crystal & space group & functional & result \\
\hline
rhombohedral Zr$_{2}$Cr$_{2}$BMo$_{2}$N$_{3}$ & R$\bar{3}$m & ML-DFT-r2SCAN & bulk elastic modulus 239 GPa \\
tetragonal LiNaHgBr$_{4}$ & I$\bar{4}$ & ML-r2SCAN+rVV10 & low-frequency dielectric constant 7.2 \\